Estimates for ideal, clean interfaces

| Compound | Functional | Work of separation [J/m²] |
|---|---|---|
| Pnma Ca2Ge(100) on R-3c AlF3(10-11) | estimated r2SCAN+rVV10 | 1.1 |
| orthorhombic ZrPtGe (100)/cubic MgAu (110) | estimated r2SCAN+rVV10 | 2.5 |
| hexagonal AlN (10-10)/trigonal Sm2O2Se (01-11) | estimated r2SCAN+rVV10 | 1.4 |
| Pm-3m NdZn(111) on P63/mmc Ti3SiC2(0001) | estimated r2SCAN+rVV10 | 3.5 |